Output of a DFT surrogate for real and hypothetical materials.

ML-r2SCAN run on orthorhombic MgZrMo₃O₁₂ (#33) finished: hole effective mass = 14 mₑ
ML-r2SCAN run on Li4Ca2MgGe2N6 (C2/m) finished: shear elastic modulus = 80 GPa